Surrogate-model predictions for materials that may not exist (not simulated directly).

At the ML-r2SCAN meta-GGA level, TmCuNi [#189] shows a bulk modulus of 110 GPa.
At the ML-r2SCAN meta-GGA level, Mo$_2$Ta$_2$O$_{11}$ [#2] shows a bulk modulus of 64 GPa.
According to ML-r2SCAN meta-GGA, Ir$_9$Ge$_4$B$_2$ [#180] has a bulk modulus of 259 GPa.
According to ML-r2SCAN meta-GGA, Sc2GaF9 [P-3m1] has a bulk modulus of 102 GPa.
At the ML-r2SCAN+rVV10 level, Zn$_3$O$_2$Se [#4] shows a bulk modulus of 112 GPa.
At the ML-r2SCAN meta-GGA level, SrMg$_2$CrN$_4$ [#31] shows a bulk modulus of 109 GPa.
At the ML-r2SCAN+rVV10 level, Ni2PtF6 [R3m] shows a bulk modulus of 82 GPa.
According to ML-r2SCAN meta-GGA, Ti2Nb3MoC6 [C2/m] has a bulk modulus of 303 GPa.
At the ML-r2SCAN+rVV10 level, ZrScGe$_2$ [#38] shows a bulk modulus of 116 GPa.
According to ML-r2SCAN meta-GGA, Sr$_3$As$_2$ [#127] has a bulk modulus of 38 GPa.
According to ML-r2SCAN meta-GGA, Sc$_6$CdGaC$_2$ [#225] has a bulk modulus of 98 GPa.
According to ML-r2SCAN+rVV10, C$_{16}$H$_{28}$S$_2$O$_4$ [#2] has a bulk modulus of 11 GPa.
According to ML-r2SCAN meta-GGA, Dy2Al3Si2 [C2/m] has a bulk modulus of 93 GPa.
According to ML-r2SCAN+rVV10, ZnBe$_3$Se$_4$ [#156] has a bulk modulus of 77 GPa.
At the ML-r2SCAN meta-GGA level, W6CAl5 [P31m] shows a bulk modulus of 216 GPa.
At the ML-r2SCAN meta-GGA level, Sc$_{12}$Fe$_4$Ni$_5$Mo$_3$Rh$_3$ [#8] shows a bulk modulus of 119 GPa.